# Machine-learning estimates for materials that may not exist (not simulated directly)

[ML-r2SCAN] Co2MoSn [Fm-3m]: incompressibility = 207 GPa
[ML-r2SCAN] Fe3Mn3RhTi [No. 187]: incompressibility = 124 GPa
[ML-r2SCAN] IrMgRhSr2 [No. 8]: incompressibility = 55 GPa
[ML-r²SCAN+rVV10] HfNa2Se3 [No. 12]: incompressibility = 43.3 GPa
[ML-r²SCAN+D4] Cr2I2Te [No. 166]: incompressibility = 25.3 GPa
[ML-r²SCAN+rVV10] Y8GeTe4S3 [R-3m]: incompressibility = 76 GPa
[ML-PBEsol] Rb3Ga4Tl4 [P4/mmm]: incompressibility = 22.4 GPa
[ML-r²SCAN+rVV10] NiRh2Sb3 [No. 193]: incompressibility = 150 GPa
[ML-r2SCAN] MgPtY4 [No. 216]: incompressibility = 57 GPa
[ML-r2SCAN] BiGd6O12 [No. 148]: incompressibility = 145 GPa
[ML-r2SCAN] Ni15S32 [C2/m]: incompressibility = 66 GPa
[ML-r2SCAN] AsMgNa [No. 216]: incompressibility = 42.9 GPa